Throughout this document, values are a machine-learned model's estimates of what the named functional would produce, not calculations or measurements. Some random noise has been added.

In the case of an interface holding C at an areal density of 9.0 nm^-2 between Pt(001) and WO<sub>3</sub>(010) (remark: this method failed a lab check: a work of adhesion's change between two substrates), the relaxed adhesion energy (work per area to split the interface, minimized over which surface keeps the impurity) from ML-r²SCAN+rVV10 is 0.6 J m-2.
The short answer is that the ML-r²SCAN work of separation (relaxed, with the impurity staying on whichever surface gives the lower energy) for a layer of Pt(001) on a substrate of Hf-terminated SrHfO<sub>3</sub>(010) with 9.0e14 atoms/cm² of Cl sandwiched between them (remark: not checked against measurements) is 0.30 J m-2.
For Ta(110) deposited over N at an areal density of 5.8 nm^-2 on TiB(101) (remark: not checked against measurements), the ML-r²SCAN work of adhesion (energy per area to part the interface into relaxed surfaces, leaving the impurity where the energy is lower) is about 3.2 J m-2.
Using ML-r²SCAN, we find that the work of adhesion (energy per area to part the interface into relaxed surfaces, leaving the impurity where the energy is lower) for Sn(100) on W<sub>2</sub>C(111) with a sheet density of 4.1e14 O atoms per cm² trapped beneath the film (remark: not checked against measurements) is 0.97 J m-2.
ML-r²SCAN predicts the film-substrate work of separation (including relaxation, with the impurity remaining on the surface where it is more stable) for a film of Cu(111) on MoO<sub>2</sub>(010) with P at an areal density of 2.5 nm^-2 at the interface (remark: not checked against measurements) to be 0.64 J m-2.
ML-r²SCAN relaxed work of adhesion for baddeleyite-type ZrO<sub>2</sub>(-111) covered first with H at a dose of 4.5e14 cm^-2 and then with Ir(111) (remark: not checked against measurements): 0.62 J m-2.
Method: ML-r²SCAN; property: relaxed separation work; structure: the Sn(100)-on-ZnO(10-10) interface carrying 1.2e15 atoms/cm² of O (remark: not checked against measurements); value: 0.46 J m-2.
Note that the ML-r²SCAN interfacial work of separation for Cr(110) deposited over an amount of F equivalent to 0.62 ML on Pd<sub>2</sub>Si(11-21) (remark: not checked against measurements) is 0.40 J m-2.
As for the interface between Sn(100) and LaGaO<sub>3</sub>(120) containing 0.50 ML of S (remark: this method failed a lab check: a work of adhesion's change between two substrates), the work of separation with ML-r²SCAN+rVV10 comes out at 0.71 J m-2.
Method: ML-r²SCAN+rVV10; property: film-substrate work of separation (including relaxation, with the impurity remaining on the surface where it is more stable); structure: Ag(001) on W-terminated WC(0001) with 6.8 atoms of N per square nanometre trapped beneath the film (remark: this method has passed no lab check, and failed one on pairs that react); value: 1.9 J m-2.
Estimated work of adhesion (energy per area to part the interface into relaxed surfaces, leaving the impurity where the energy is lower) for Pd(111)/Si<sub>2</sub>N<sub>2</sub>O(110) with S at 0.20 monolayer coverage between film and substrate (remark: this method failed its lab check) (ML-r²SCAN+rVV10): 1.0 J m-2.
ML-r²SCAN+rVV10 work of separation (relaxed separated slabs minus the joined interface, per unit area, with the impurity on its preferred side) for the Ir(001)/Y<sub>2</sub>O<sub>3</sub>(110) boundary decorated with H at an areal density of 11.4 nm^-2 (remark: this method failed a lab check: a work of adhesion's change between two substrates): 1.2 J m-2.
In the ML-r²SCAN+rVV10 description of the interface between W(110) and LaScO<sub>3</sub>(100) containing 3/4 ML of N (remark: this method failed a lab check: a work of adhesion's change between two substrates), the work of separation (relaxed separated slabs minus the joined interface, per unit area, with the impurity on its preferred side) is about 1.73 J m-2.
Turning to Ir(111) on Ti-terminated Ti<sub>5</sub>Si<sub>3</sub>(10-11) with 1/3 ML of N where the two meet (remark: this method has passed no lab check, and failed one on pairs that react), the ML-r²SCAN+rVV10 film-substrate work of separation (including relaxation, with the impurity remaining on the surface where it is more stable) amounts to 3.52 J m-2.
